Surrogate-model predictions

surrogate r2SCAN+rVV10 predicts that orthorhombic Nb3B4(101) grown on SiO2(001) [I-42d] (remark: this method failed a lab check: work of separation) has a work per unit area to separate the interface into two free surfaces of 2.18 J/m². surrogate r2SCAN+rVV10 predicts that tetragonal ZnGa2Te4(100) grown on tetragonal PrOCl(001) has a work per unit area to separate the interface into two free surfaces of 0.2 J/m².